compound & space group & theory & ε$_{2}$ at 1.25 eV excluding the intraband (Drude) term \\
\hline
Ag$_{2}$AlGaSc$_{4}$ & #166 & ML-r2SCAN meta-GGA & 19.4 \\
GeRhRuTh & #119 & ML-r2SCAN meta-GGA & 20.0 \\